SrCuScSe3 (space group P21/m), Li on Sr's site / ML-DD-RSH-CAM (remark: further charges may be stable) / transition level ε(+/0) measured from the VBM 0.0 eV
ordered Ga₀.₅Al₀.₅As (space group R3m), antisite As on the Al sublattice / ML-HSE (remark: further charges may be stable) / transition level ε(+/0) measured from the VBM 1.0 eV
GaZnF₅ (space group C222₁), vacant F site / ML-r²SCAN with HSE06 band edges (remark: further charges may be stable) / transition level ε(+/0) measured from the VBM 5.4 eV
Ca2LaPaBi4 (space group P2/m), interstitial H / ML-HSE (remark: further charges may be stable) / transition level ε(+/0) measured from the VBM 0.3 eV
C₄H₂N₄S₄ (space group C2/c), vacant N site / ML-HSE (remark: further charges may be stable) / transition level ε(+/0) measured from the VBM 0.8 eV
InAgTeSe (space group Cc), Ca on the Ag site / ML-r²SCAN+rVV10 with HSE06 band edges (remark: further charges may be stable) / transition level ε(+/0) measured from the VBM 0.9 eV
ZnBeTe₂ (space group I-42d), antisite Te on the Zn sublattice / ML-r²SCAN+rVV10 with HSE06 band edges (remark: further charges may be stable) / transition level ε(+/0) measured from the VBM 0.5 eV
TiThO₄ (space group P2/c), Al on the Th site / ML-DD-RSH-CAM (remark: further charges may be stable) / transition level ε(+/0) measured from the VBM 1.5 eV
TaCa₂N₃ (space group C2/c), vacant N site / ML-r²SCAN with HSE06 band edges (remark: further charges may be stable) / transition level ε(+/0) measured from the VBM 2.5 eV
CdCu₂SiTe₂S₂ (space group Fmm2), Ga on the Si site / ML-r²SCAN with HSE06 band edges (remark: further charges may be stable) / transition level ε(+/0) measured from the VBM 0.0 eV
Y₃O₄Br (space group Cmcm), Cl on the O site / ML-r²SCAN with HSE06 band edges (remark: further charges may be stable) / transition level ε(+/0) measured from the VBM 5.0 eV
VBiO₄ (space group I4₁/amd), Mo on the vanadium site / ML-HSE (remark: further charges may be stable) / transition level ε(+/0) measured from the VBM 3.1 eV
Al₆SmK₈O₉F₁₁ (space group C2/m), O interstitial / ML-DD-RSH-CAM (remark: further charges may be stable; 4f levels left out) / transition level ε(+/0) measured from the VBM 2.5 eV
Y3SbO3 (space group C2/m), Te on Sb's site / ML-r²SCAN with HSE06 band edges (remark: further charges may be stable) / transition level ε(+/0) measured from the VBM 0.5 eV
Y4Si2O7Se3 (space group I41/amd), Se vacancy / ML-DD-RSH-CAM (remark: further charges may be stable) / transition level ε(+/0) measured from the VBM 3.4 eV
NiCuSbS₃ (space group P2₁2₁2₁), Sm on the Cu site / ML-HSE (remark: further charges may be stable; 4f levels left out) / transition level ε(+/0) measured from the VBM 1.2 eV
YTaO₈Te₂ (space group P1), F on the O site / ML-HSE (remark: further charges may be stable) / transition level ε(+/0) measured from the VBM 3.2 eV
ordered In₀.₅Al₀.₅Sb (space group R3m), antisite Sb on the Al sublattice / ML-HSE (remark: further charges may be stable) / transition level ε(+/0) measured from the VBM 0.6 eV
Cu2HgSiTe4 (space group I-42m), Tm on Hg's site / ML-r²SCAN+rVV10 with HSE06 band edges (remark: further charges may be stable; 4f levels left out) / transition level ε(+/0) measured from the VBM 0.8 eV
SrO (space group Fm-3m), F on O's site / ML-r²SCAN with HSE06 band edges (remark: further charges may be stable) / transition level ε(+/0) measured from the VBM 4.8 eV
ZnGeP₂ (space group I-42d), Te on the P site / ML-HSE (remark: further charges may be stable) / transition level ε(+/0) measured from the VBM 1.6 eV
Bi₂Se₃O₉ (space group P2₁/c), C on the O site / ML-r²SCAN with HSE06 band edges (remark: further charges may be stable) / transition level ε(+/0) measured from the VBM 2.4 eV
CdCu₂STeSe₃ (space group Cm), Mg on the Cu site / ML-HSE (remark: further charges may be stable) / transition level ε(+/0) measured from the VBM 1.0 eV
SmSeO₃Cl (space group Pnma), vacant O site / ML-HSE (remark: further charges may be stable; 4f levels left out) / transition level ε(+/0) measured from the VBM 2.4 eV